Values estimated by a neural network for materials that may not exist (not calculations):

Within ML-RPBE, a (111) slab of CaCu4Mg [F-43m] is found to have a ΔE_N (RPBE) of 0.13 eV.
Within an ML model of the study of adsorption in HSE06 (starting from r2SCAN's structures), the (100) surface of Nb4GaC2 [Cmcm] is found to have a H adsorption energy (HSE06) of -1.25 eV.
Within ML-r2SCAN, a (110) slab of Ag2GeMgS4 [I-42m] is found to have a H adsorption energy (r2SCAN) of 0.68 eV.
Within an ML model of the study of adsorption in HSE06 (starting from r2SCAN's structures), a (100) slab of O8Ru3Sr2 [C2/m] is found to have a S adsorption energy (HSE06) of -0.22 eV.